- Fe47Nb38Mo15 glass: ML-r2SCAN (remark: a learned potential made the glass) ΔE_form 0.21 eV/atom
- CrSi3 (space group Pnma): ML-r2SCAN predicted band gap Eg 0.00 eV